These calculated values have been blurred a little, so none is exact

Calculations on S on O's site in bixbyite In2O3 with approximate HSE06 (remark: the host may rearrange around S_O(+6); S_O(+6) may not be converged; the host may rearrange around S_O(+4); S_O(+4) may not be converged) yield a +6/+4 charge-state transition energy above the VBM of 0.52 eV.
Calculations on a nearest-neighbor pair of an O atom at an interstitial site and Ta in place of one Hf atom in Hf0.5Zr0.5O2 in hafnia's polar orthorhombic form, with Hf and Zr in alternate (001) planes with approximate HSE06 yield a ε(-1/-2) measured down from the conduction band edge of 0.46 eV.
With approximate HSE06, we obtain for Ti in place of one Hf atom in HfO2 in Pca21 (remark: the host may rearrange around Ti_Hf(+2)) a transition level below conduction band (+2/+1) of 5.82 eV.
With approximate HSE06, we obtain for B on Si's site next to a vacancy of O in α-quartz SiO2 a complex binding energy for total charge +1 of 4.78 eV.
With approximate HSE06, we obtain for substitutional Si on the Ga site directly beside Cd substituting for Ga in wurtzite GaN a binding energy (positive if they attract) (Cd_Ga(-1) + Si_Ga(+1) → Cd_Ga–Si_Ga(0)) of 0.46 eV.
Calculations on calcium on the zirconium site next to nitrogen replacing an oxygen atom in monoclinic ZrO2 in P21/c with approximate HSE06 (remark: Ca_Zr–N_O(+5) may not be converged) yield a transition level above valence band (+5/+3) of 0.86 eV.